Machine-learning estimates, not calculations

ML-r²SCAN+rVV10 predicts that P-6m2 WC(11-20) on Pnnm PtGe2(010) has an interface separation energy of 2.98 J m-2. ML-r²SCAN+rVV10 predicts that B13C2 (01-12) on top of La4Ti3O12 (10-14) (remark: this method failed a lab check: work of separation) has an interface separation energy of 1.75 J m-2.